Estimated by a model fitted to DFT

Crystal  Symmetry  System  Functional  Remark  Result
hafnium(IV) oxide  Pca2₁  vacancy-mediated selenium diffusion on the oxygen sublattice, polar orthorhombic, neutral charge state  ML-predicted HSE06  -  migration barrier 3.1 eV
bixbyite In2O3  Ia-3  Si on O's site next to interstitial Ni  estimated HSE06  -  association energy (> 0 is attractive) for neutral pair from neutral constituents 1.68 eV
boron nitride  F4̄3m  interstitial vanadium adjacent to a substitutional hafnium impurity at the boron site  surrogate HSE06  -  association energy (> 0 is attractive) for Hf_B′ + vanadiumᵢ′ ⇌ (Hf_B–vanadiumᵢ)′′ 2.35 eV
alpha-quartz silicon(IV) oxide  P3₂21  potassium-carbon pair (K_Si–C_Si)  estimated HSE06  shallow levels aren't counted  ε(+/0) − E_v 1.54 eV
zinc monoxide  P6₃mc  arsenic diffusing interstitially, wurtzite, 1+ charge state  ML-estimated r2SCAN  -  migration barrier 1.02 eV
magnesium monoxide  Fm3̄m  nitrogen-fluorine pair (Nᵢ–F_O)  surrogate HSE06  shallow levels aren't counted  ε(3+/2+) − E_v 0.63 eV
zinc-blende indium monophosphide  -  vacancy-nitrogen pair (V_In–N_P)  ML-HSE06  -  association energy (> 0 is attractive) for N_P× + V_In× + h⁺ ⇌ (N_P–V_In)• 0.28 eV
wurtzite aluminium nitride  -  cobalt-tin pair (Coᵢ–Sn_Al)  ML-predicted HSE06  shallow levels aren't counted  ε(0/−) − E_v 4.93 eV